Task: estimate the ML-DFT-HSE06 result for Rb2BaI4 in C2.
Answer: estimated energy band gap 4.76 eV

Q: What does ML-DFT-HSE06 give for Hg2CdPCl2 in Fdd2, #43?
A: The estimated energy band gap is 2.43 eV.

Q: What does ML-DFT-HSE06 give for Rh18H12F4 in P-1?
A: The estimated energy band gap is 0.00 eV.

Task: estimate the ML-DFT-HSE06 result for Y3SiS2 in P-3m1, #164.
Answer: estimated energy band gap 0.00 eV

Task: estimate the ML-DFT-HSE06 result for the francium strontium technetium hydride FrSr2TcH6 in P21/c, #14.
Answer: estimated energy band gap 2.53 eV

Q: What does an ML model of an optimally tuned hybrid with spin-orbit coupling give for the radium oxide RaO2 in I-42m, #121?
A: The estimated energy band gap is 5.47 eV.

Task: estimate the ML-DFT-HSE06 result for the rubidium thallium copper fluoride RbTl2Cu2F7 in I4/mmm, #139.
Answer: estimated energy band gap 2.67 eV

Task: estimate the ML-DFT-HSE06 result for the nickel chromium silicide Ni2CrSi in Fm-3m, #225.
Answer: estimated energy band gap 0.00 eV

Q: What does ML-DD-r²SCANH with spin-orbit coupling give for MgBaGeSiAsP3 in P1?
A: The estimated energy band gap is 1.65 eV.

Task: estimate the ML-DFT-HSE06 result for the barium silver phosphide Ba2AgP in R3m, #160.
Answer: estimated energy band gap 1.01 eV

Q: What does ML-DFT-HSE06 give for Ba6Ca3LaHf6Sn13 in I4/mmm?
A: The estimated energy band gap is 0.00 eV.

Task: estimate the ML-DFT-HSE06 result for La2Al2ZnNi3O10 in P-1.
Answer: estimated energy band gap 4.11 eV

Q: What does ML-G0W0 with spin-orbit coupling give for the sodium indium phosphide Na3In7P8 in I-4m2, #119?
A: The estimated energy band gap is 1.17 eV.

Task: estimate the ML-GW (G₀W₀@r²SCAN) result for the copper cadmium hafnium sulfide Cu2CdHfS4 in Pbcm, #57.
Answer: estimated energy band gap 1.48 eV

Q: What does ML-DFT-HSE06 give for the zinc nickel tin fluoride Zn3Ni4Sn9F36 in Imm2, #44?
A: The estimated energy band gap is 4.02 eV.

Q: What does ML-DFT-HSE06 give for the cesium rubidium silver phosphide CsRbAgP in P21/m, #11?
A: The estimated energy band gap is 1.67 eV.